Estimated by a model fitted to DFT

| crystal | method | interface separation energy [J/m^2] |
|---|---|---|
| ZrS$_{2}$(0001)/cubic ZrO$_{2}$(111) interface | surrogate r2SCAN+rVV10 | 0.45 |
| TaB$_{2}$(10-11)/Cu$_{3}$Au(110) interface | surrogate r2SCAN+rVV10 | 2.79 |
| trigonal SiO$_{2}$(01-11)/RbCl(100) interface | surrogate r2SCAN+rVV10 | 0.36 |
| Pd$_{3}$Sn(110)/Ru$_{5}$Si$_{3}$(110) interface | surrogate r2SCAN+rVV10 | 4.21 |